Estimates, from a fitted model

# ML-estimated stiffness coefficient C11 [GPa]; ML-estimated hardness [GPa]; ML-estimated thermal conductivity λ [W/(m K)]
Ca0.97Mn0.03O2H2 | 100, 2.74, 11.7
MgGe | 100, 3.53, 14.8
NiMg3 | 90, 2.57, 62
CsBaF3 | 66, 0.90, 1.55
Al0.8Pt3.2 | 330, 3.23, 20.6
Nb0.68Mo0.32 | 320, 3.00, 72
CeIn2Hg3 | 90, 1.49, 14.9
DyNd | 63, 0.498, 10.2
I3N | 14, 0.69, 1.11
Ni2Sn | 220, 3.99, 29.7
CaCl5Na3 | 45, 0.477, 1.93
NaCl0.04F0.96 | 90, 0.52, 10.9
Na2TcF6 | 61, 1.90, 1.80
hafnium monosulfide | 260, 7.2, 22.7
La12Ni6Si | 58, 2.48, 0.92
Al3Sb7 | 80, 2.59, 4.03
Cu0.95Mg0.05 | 170, 3.17, 232
MgIn2 | 59, 0.85, 69
AlFeCoO4 | 280, 11.2, 6.1
Fe0.07Ni0.93 | 260, 1.51, 96
Ce2CdTe5 | 80, 1.74, 1.22
CrBr2O6 | 35, 1.87, 2.07
ZnSe0.99O0.01 | 90, 1.38, 10.1
Ga2Os | 320, 7.1, 7.7
Ga0.9Fe0.1F3 | 80, 4.22, 5.2
Ni0.66Au0.34 | 240, 2.24, 64
VGaO4 | 220, 8.2, 3.86
Ag3Cl26Cs6Sc3Ti2 | 36, 1.31, 0.422
TlCoH6 | 52, 1.55, 1.62
W0.85Re0.15 | 550, 7.2, 51
Ni0.16Fe0.84 | 200, 2.28, 69
AlIn3As4 | 90, 4.27, 7.1